Ba11In4Se9F16 (space group R3) | ML-r2SCAN+U, with HSE06's ε∞ | static k value 12.7
MgNi5As4 (space group I41md) | ML-r2SCAN+rVV10 | estimated E_g 0.00 eV
La2ON (space group R-3m), (10-14) surface | ML-r²SCAN | meta-GGA (r2SCAN) adsorption energy for *F -2.88 eV
KBa2ReN4 (space group P2_1) | ML-r²SCAN | electron band mass 1.29 m₀
CsCaBr3 (space group Pnma), at 300 K | ML-r2SCAN+rVV10 | lattice thermal conductivity without isotope scattering 0.46 W/(m K)
Li3Y2PuTe6 (space group C2/m), (311) surface | ML-r2SCAN+rVV10 | specific surface energy 0.50 J m⁻²
InAs1−xPx (x = 0.375)/In0.125Al0.0625Ga0.8125As heterostructure, (001) orientation, at the in-plane lattice constant of AlAs0.375Sb0.625 | ML-HSE06 with spin–orbit coupling (remark: this method failed a lab check) | E_v(first layer) - E_v(second layer) -0.28 eV
Sb52Te21S27 glass | ML-r2SCAN+rVV10 (remark: a learned potential made the glass) | E 22.8 GPa
pyrochlore Lu2Sn2O7, Sc incorporated on the Lu sublattice | ML-r2SCAN with HSE06 band edges (remark: further charges may be stable) | (+1/0) charge transition level above the VBM 0.43 eV
CoPtCrO6 (space group C2/c) | ML-r2SCAN+U | estimated E_g 0.00 eV
Gd2ZnTiO6 (space group Pbam) | ML-r2SCAN+U | electron band mass 3.0 m₀
LuSi/In2AsP (001) interface | ML-r²SCAN | interfacial energy -0.28 J m⁻²